Estimates, from a fitted model

# ML-estimated stiffness coefficient C13 [GPa]
ReB1.98P0.02: 162
SrBrCl: 23.3
zinc hydride (ZnH2): 16.4
HfSSe: 8.6
Ce-Pb-Ru compound CePb2Ru2: 73
CaBrCl: 11.2
FeNO3: 40.3
cadmium cobalt fluoride (CdCo2F6): 76